Machine-learning estimates, not calculations

ML-predicted r²SCAN gives C-vacancy-assisted migration of C-site Zr in diamond-cubic carbon (2- charge state) a migration barrier of 9.23 eV.
ML-estimated HSE predicts that a Ti–Co defect pair (Ti_Si–Co_i) in 4H-carborundum has a complex binding energy (positive if bound) for Ti_Si[0] + Co_i[0] -> (Ti_Si–Co_i)[0] of 0.83 eV.
estimated HSE gives Hf on Cd's site next to Mo on Cd's site in zinc-blende CdTe in F-43m (remark: shallow levels aren't counted) a trap level Et − Ev (+3/+2) of 0.19 eV.
estimated HSE gives Ga on In's site next to Nb on In's site in bixbyite In2O3 in Ia-3 a complex binding energy (positive if bound) for Fermi energy at the conduction band edge of 0.12 eV.
ML-predicted HSE gives a Mn–F defect pair (Mn_Ga–F_i) in β-gallium sesquioxide in C2/m a complex binding energy (positive if bound) for Mn_Ga[+1] + F_i[0] -> (Mn_Ga–F_i)[+1] of 0.57 eV.
surrogate HSE gives Sb on Si's site next to Ta on Ge's site in zinc-blende SiGe in F-43m (an ordered alloy) (remark: shallow levels aren't counted) a trap level Et − Ev (+2/+1) of 0.79 eV.
estimated HSE predicts that a F–Sn defect pair (F_Si–Sn_Si) in c-elemental silicon (remark: shallow levels aren't counted) has a trap level Et − Ev (+3/+2) of 0.07 eV.
ML-estimated HSE gives a Li–Y defect pair (Li_Y–Y_i) in cubic yttrium sesquioxide a complex binding energy (positive if bound) for Li_Y[-1] + Y_i[+3] -> (Li_Y–Y_i)[+2] of 2.34 eV.
ML-HSE gives a Ca–N defect pair (Ca_Hf–N_i) in m-hafnium(IV) oxide (remark: shallow levels aren't counted) a trap depth Ec − Et (-1/-3) of 2.47 eV.
ML-estimated HSE gives a Re–Sn defect pair (Re_Al–Sn_Al) in theta-aluminum(III) oxide (remark: shallow levels aren't counted) a trap level Et − Ev (+2/+1) of 3.45 eV.
ML-HSE gives an Al–B defect pair (Al_Si–B_Si) in hafnon (hafnium(IV) silicate) a complex binding energy (positive if bound) for Al_Si[-1] + B_Si[+1] -> (Al_Si–B_Si)[0] of 1.09 eV.
ML-r²SCAN gives O-vacancy-assisted migration of O-site S in rhombohedral lithium metatantalate (neutral charge state) a migration barrier of 3.44 eV.
ML-HSE gives an Al–Cu defect pair (Al_Zr–Cu_Zr) in monoclinic zirconium(IV) oxide a complex binding energy (positive if bound) for Al_Zr[0] + Cu_Zr[+1] -> (Al_Zr–Cu_Zr)[+1] of 1.26 eV.
ML-HSE predicts that a Be–W defect pair (Be_Hf–W_Zr) in hafnium zirconate in Pc (an ordered alloy) has a complex binding energy (positive if bound) for Fermi level at the host's own trapped hole's level of 0.31 eV.
ML-HSE predicts that a K–Si defect pair (K_Ga–Si_Ga) in zinc blende gallium monoarsenide (remark: shallow levels aren't counted) has an acceptor ionization energy (0/-1) of 0.35 eV.
ML-HSE gives a Lu–Sr defect pair (Lu_B–Sr_B) in boron nitride in F-43m a complex binding energy (positive if bound) for Lu_B[0] + Sr_B[-1] -> (Lu_B–Sr_B)[-1] of 0.38 eV.
estimated HSE gives N on S's site next to interstitial Cl in 2H-MoS2 in P63/mmc a complex binding energy (positive if bound) for N_S[-1] + Cl_i[+1] -> (N_S–Cl_i)[0] of 1.54 eV.
ML-estimated HSE predicts that interstitial Cl next to interstitial F in Cu2O in Pn-3m has a complex binding energy (positive if bound) for Cl_i[-1] + F_i[-1] -> (Cl_i–F_i)[-2] of 0.09 eV.
surrogate HSE predicts that a Be–P defect pair (Be_Si–P_Si) in low quartz (silicon(IV) oxide) has a complex binding energy (positive if bound) for neutral pair from neutral constituents of 5.9 eV.
ML-estimated HSE predicts that interstitial Ti (Ti_i) diffusion in wurtzite zinc monoxide (3+ charge state) has a migration barrier of 1.29 eV.
surrogate r²SCAN gives N-vacancy-assisted migration of N-site Se in wurtzite aluminium nitride (2- charge state) a migration barrier of 4.99 eV.
surrogate HSE predicts that an O–Si defect pair (O_Ge–Si_Ge) in α-germanium has a complex binding energy (positive if bound) for O_Ge[+2] + Si_Ge[0] -> (O_Ge–Si_Ge)[+2] of 0.22 eV.
ML-estimated HSE predicts that a Hf–vacancy defect pair (Hf_Ga–Vac_N) in wurtzite gallium mononitride has a complex binding energy (positive if bound) for neutral pair from neutral constituents of 1.17 eV.
ML-estimated HSE gives an As–Cr defect pair (As_In–Cr_i) in ZB indium monophosphide a complex binding energy (positive if bound) for As_In[0] + Cr_i[+1] -> (As_In–Cr_i)[+1] of 0.78 eV.